Estimated by a model fitted to DFT

{"formula": "cubic ThP(100)/orthorhombic SrHfO3(010) junction", "xc": "ML-predicted r²SCAN+rVV10", "remark": "this method failed a lab check: work of separation", "separation work [J m-2]": 2.01}
{"formula": "Pnma PdGe(011) on P63/mmc Hf(0001)", "xc": "ML-predicted r²SCAN+rVV10", "separation work [J m-2]": 3.38}
{"formula": "cubic Pt(111)/rhombohedral Zr3O(10-11) junction", "xc": "ML-predicted r²SCAN+rVV10", "separation work [J m-2]": 5.42}
{"formula": "monoclinic Pt3Si(10-1)/orthorhombic La2TiO5(001) junction", "xc": "ML-predicted r²SCAN+rVV10", "remark": "this method failed a lab check: work of separation", "separation work [J m-2]": 1.94}
{"formula": "Fm-3m Pt(111) on Cmcm ZrGe2(021)", "xc": "ML-predicted r²SCAN+rVV10", "separation work [J m-2]": 3.77}
{"formula": "cubic Cu(110)/orthorhombic PdSi(111) junction", "xc": "ML-predicted r²SCAN+rVV10", "separation work [J m-2]": 2.85}
{"formula": "tetragonal MoSi2(101)/orthorhombic Pd3S(001) junction", "xc": "ML-predicted r²SCAN+rVV10", "separation work [J m-2]": 3.08}
{"formula": "tetragonal Zr5Te4(100)/orthorhombic MoO3(100) junction", "xc": "ML-predicted r²SCAN+rVV10", "remark": "this method failed a lab check: work of separation", "separation work [J m-2]": 1.53}
{"formula": "cubic Co2MnAl(100)/cubic Nb(100) junction", "xc": "ML-predicted r²SCAN+rVV10", "separation work [J m-2]": 4.28}
{"formula": "Y(0001) on Ni2B(112) (CuAl2 structure)", "xc": "ML-predicted r²SCAN+rVV10", "remark": "this method has passed no lab check, and failed one on pairs that react", "ideal work of separation (W_sep) [J m-2]": 4.05}
{"formula": "tetragonal NbP(101)/rhombohedral CdCN2(11-20) junction", "xc": "ML-predicted r²SCAN+rVV10", "remark": "this method failed a lab check: work of separation", "separation work [J m-2]": 1.25}
{"formula": "cubic MgAg(100)/cubic PtIn2(111) junction", "xc": "ML-predicted r²SCAN+rVV10", "separation work [J m-2]": 1.62}
{"formula": "P-6m2 MoP(10-11) on Pnma TiSi(110)", "xc": "ML-predicted r²SCAN+rVV10", "separation work [J m-2]": 3.13}
{"formula": "cubic Ir(110)/orthorhombic SrSnO3(001) junction", "xc": "ML-predicted r²SCAN+rVV10", "remark": "this method failed a lab check: work of separation", "separation work [J m-2]": 2.38}
{"formula": "rhombohedral Cs2O(0001)/cubic InP(111)A junction", "xc": "ML-predicted r²SCAN+rVV10", "separation work [J m-2]": 0.43}
{"formula": "tetragonal Nb3B2(100)/hexagonal Pd2Ge(10-10) junction", "xc": "ML-predicted r²SCAN+rVV10", "separation work [J m-2]": 3.6}
{"formula": "tetragonal Pd4Se(100)/rhombohedral LaCuO3(10-14) junction", "xc": "ML-predicted r²SCAN+rVV10", "separation work [J m-2]": 1.9}
{"formula": "orthorhombic GeAsSe(001)/orthorhombic Ba2ZnBi2(010) junction", "xc": "ML-predicted r²SCAN+rVV10", "separation work [J m-2]": 0.56}
{"formula": "cubic HoTe(100)/cubic ScPt3(110) junction", "xc": "ML-predicted r²SCAN+rVV10", "separation work [J m-2]": 2.77}
{"formula": "tetragonal Ta5Si3(110)/orthorhombic Sr2SnS4(010) junction", "xc": "ML-predicted r²SCAN+rVV10", "remark": "this method failed a lab check: work of separation", "separation work [J m-2]": 2.1}
{"formula": "Zn(0001) on a WSi2(101) substrate", "xc": "ML-predicted r²SCAN+rVV10", "remark": "this method has passed no lab check, and failed one on pairs that react", "ideal work of separation (W_sep) [J m-2]": 1.87}
{"formula": "orthorhombic SnWO4(010)/cubic LiF(100) junction", "xc": "ML-predicted r²SCAN+rVV10", "separation work [J m-2]": 0.18}
{"formula": "tetragonal CaGeN2(001)/tetragonal CaO2(001) junction", "xc": "ML-predicted r²SCAN+rVV10", "separation work [J m-2]": 0.92}
{"formula": "hexagonal Nb3S4(10-10)/cubic Fe3Si(111) junction", "xc": "ML-predicted r²SCAN+rVV10", "separation work [J m-2]": 2.45}